compound & symmetry & system & theory & remark & result \\
\hline
RbYS₂ & R3̄m & - & ML-r2SCAN and r2SCAN+rVV10 & - & static k value 10.7 \\
Sc₃MgH₆ & R3̄m & (112̄6)-oriented surface & ML-r2SCAN & - & surface energy γ 1.08 J m⁻² \\
Mo(110)/Si₃N₄(0001) (α-silicon nitride structure) & - & - & ML-r2SCAN+rVV10 & this method failed a lab check & work of separation 3.06 J m⁻² \\
CrSr in contact with amorphous ZrO₂ & - & - & ML-r2SCAN & a learned potential made the glass; this method failed a lab check & metal gate effective work function 3.56 eV \\
Y₃AlSi₂ & Pnma & - & ML-r2SCAN & - & electrical resistivity at 300 K 85 μΩ cm \\
Sc2O2Te & P21/m & interstitial Mo & an ML model of the study of a defect (r2SCAN+rVV10, against HSE06's band edges) & further charges may be stable & E_f(defect) at E_F = (E_V + E_C)/2 for the most favorable chemical potentials 3.40 eV \\
Ba₃Tb₄O₉ & P2₁ & - & ML-r2SCAN & - & m_h 5.9 m₀ \\
BaSrVS₃F₂ & Pnma & - & ML-r2SCAN & - & formation energy per atom -2.65 eV/atom \\